LiYF4(112) with an In(101) overlayer by ML-r²SCAN+rVV10 with HSE06 band edges → electron barrier 3.64 eV
BaF2(111) with an Os(0001) overlayer by ML-r²SCAN+rVV10 with HSE06 band edges → electron barrier 3.66 eV
Sc2O3(110) with an Ir(001) overlayer by ML-r²SCAN+rVV10 with HSE06 band edges → electron barrier 2.71 eV
Li2O(111) with a TiN(001) overlayer by ML-r²SCAN+rVV10 with HSE06 band edges → electron barrier 3.31 eV
Ca-terminated CaSnO3(010) with an Ir(111) overlayer by ML-r²SCAN+rVV10 with HSE06 band edges → electron barrier 1.00 eV
MgTiO3(10−14) with a Rh(001) overlayer by ML-r²SCAN+rVV10 with HSE06 band edges → electron barrier 1.55 eV
rutile-type SiO2(110) with an Ag(001) overlayer by ML-r²SCAN+rVV10 with HSE06 band edges → electron barrier 3.09 eV
Ca(001) on Sc2O3(110) (bixbyite structure) by ML-r²SCAN+rVV10 with HSE06 band edges → electron barrier 1.00 eV